Calculated results with some random noise added

crystal & space group & case & method & remark & result \\
\hline
bulk hexagonal BN & - & first-neighbour pair formed by the Mg_B substitutional defect and N at a site normally held by B & approximate HSE06 & - & thermodynamic charge transition level (+2/+1) from the valence band -0.05 eV \\
hcp Ru & - & Ag on Ru moving with a neighbouring V_Ru & approximate r2SCAN & - & migration barrier (in all three dimensions) 2.86 eV \\
anatase TiO2 & - & magnesium replacing a titanium atom paired with nitrogen replacing an oxygen atom & approximate HSE06 & Mg_Ti–N_O(+5) has rearranged away from the named sites; Mg_Ti–N_O(+5) may not be converged & transition level above valence band (+5/+2) 1.85 eV \\
monoclinic HfO2 & P21/c & C substituting for O next to Ta replacing a Hf atom & approximate HSE06 & - & transition level above valence band (+4/+3) 2.65 eV \\
InP & F-43m & Se migration by the vacancy mechanism, zinc-blende, on P's site, paired with a vacancy of P, charge 0 & approximate HSE06 & - & migration energy (in all three dimensions) 2.62 eV \\
diamond cubic Si & Fd-3m & complex of the Sn_Si substitutional defect and Co at an interstitial site at nearest-neighbour separation & approximate HSE06 & at or just beyond a band edge in HSE06 & transition level below conduction band (+1/0) 0.23 eV \\
3C-SiC & - & P-on-Si substitution next to a vacant C site & approximate HSE06 & - & binding energy for P_Si(+1) + v_C(0) → P_Si–v_C(+1) 0.41 eV \\
wurtzite ZnO & - & vacancy of O next to a vacancy of O & approximate HSE06 & - & E_B (neutral) 0.09 eV \\